Estimated by a model fitted to DFT

We ran estimated r2SCAN on interstitially diffusing As [+5] in bixbyite Sc2O3 and found that its hopping barrier for long-range diffusion is 2.31 eV. We ran ML-HSE06 on tellurium in place of one oxygen atom paired with a vacancy on the oxygen site in corundum (Al2O3) and found that its binding energy (positive if they attract) (between neutral defects) is 1.11 eV. We ran ML-HSE06 on the nearest-neighbour pair of the Be interstitial and the N_O substitutional defect in anatase TiO2 (I41/amd) (remark: shallow levels aren't counted) and found that its +7/+1 level, VBM-referenced is 1.91 eV. When Si on C's site next to interstitial Cl in 4H-SiC is calculated with surrogate HSE06 (remark: shallow levels aren't counted), the E_C − ε(+2/+1) is 2.76 eV. We ran surrogate HSE06 on the 0 state of interstitially diffusing Cd in monoclinic ZrO2 and found that its kinetic barrier to long-range diffusion is 2.05 eV. When Fe in place of one Si atom paired with a C atom at an interstitial site in quartz (SiO2) (P3221) is calculated with estimated HSE06 (remark: shallow levels aren't counted), the transition level above valence band (-2/-3) is 6.66 eV. When Bi(i)(-1) in HfO2 (P21/c) (monoclinic) is calculated with ML-estimated r2SCAN, the migration enthalpy is 1.78 eV. We ran surrogate HSE06 on Ag on Sn's site next to S on O's site in rutile SnO2 (remark: shallow levels aren't counted) and found that its ε(+5/+3) referenced to the valence band edge is 0.8 eV.